Q: What does ML-r²SCAN with HSE06 band edges give for F on Se's site in AgScSe2 [P-3m1] (remark: further charges may be stable)?
A: The transition level above valence band (+1/0) is 1.44 eV.

Task: estimate the ML-HSE06 result for a Cr-on-Nb substitution in BaNbSbO6 [P-31c] (remark: further charges may be stable).
Answer: transition level above valence band (+1/0) 0.87 eV

Q: What does ML-HSE06 give for Br on Se's site in MgSe [Fm-3m] (remark: further charges may be stable)?
A: The transition level above valence band (+1/0) is 2.64 eV.

Q: What does ML-HSE06 give for an As-on-S substitution in hafnium trisulfide [P21/m] (remark: further charges may be stable)?
A: The transition level above valence band (+1/0) is 1.09 eV.

Task: estimate the ML-HSE06 result for a C-on-Si substitution in SiSeO [P21/c] (remark: further charges may be stable).
Answer: transition level above valence band (+1/0) 0.41 eV

Task: estimate the ML-r²SCAN with HSE06 band edges result for a Sb-on-Sn substitution in CaSnN2 [I-42d] (remark: further charges may be stable).
Answer: transition level above valence band (+1/0) 2.25 eV

Task: estimate the ML-DD-RSH-CAM result for a Rb interstitial in Rb4SnO4 [P-1] (remark: further charges may be stable).
Answer: transition level above valence band (+1/0) 5.97 eV

Task: estimate the ML-r²SCAN with HSE06 band edges result for an In interstitial in barium indate [P4212] (remark: further charges may be stable).
Answer: transition level above valence band (+1/0) 2.29 eV

Q: What does ML-r²SCAN+rVV10 with HSE06 band edges give for a Sb-on-In antisite defect in In2SbP [P-4m2] (remark: further charges may be stable)?
A: The transition level above valence band (+1/0) is 0.44 eV.

Q: What does ML-r²SCAN+rVV10 with HSE06 band edges give for a Br-on-Te substitution in barium tritelluride [P-421m] (remark: further charges may be stable)?
A: The transition level above valence band (+1/0) is 0.90 eV.

Task: estimate the ML-DD-RSH-CAM result for a Cl-on-Sb substitution in potassium hexafluoroantimonate(V) [R-3m] (remark: further charges may be stable).
Answer: transition level above valence band (+1/0) 4.48 eV

Q: What does ML-r²SCAN with HSE06 band edges give for N on Sn's site in SrCaSn [Pnma] (remark: further charges may be stable)?
A: The transition level above valence band (+1/0) is 0.42 eV.

Q: What does ML-HSE06 give for Sm on Sr's site in Sr2GaAlSe5 [Cmc21] (remark: further charges may be stable; 4f levels left out)?
A: The transition level above valence band (+1/0) is 2.28 eV.

Task: estimate the ML-r²SCAN+rVV10 with HSE06 band edges result for an Al-on-Bi antisite defect in Cs2Al9Cu6Bi3S16 [Pc] (remark: further charges may be stable).
Answer: transition level above valence band (+1/0) 0.67 eV

Q: What does ML-HSE06 give for a W-on-Ta substitution in Ag7TaS6 [Pc] (remark: further charges may be stable)?
A: The transition level above valence band (+1/0) is 1.22 eV.

Q: What does ML-DD-RSH-CAM give for a missing N atom in Sr3ScN3 [P21/c] (remark: further charges may be stable)?
A: The transition level above valence band (+1/0) is 2.72 eV.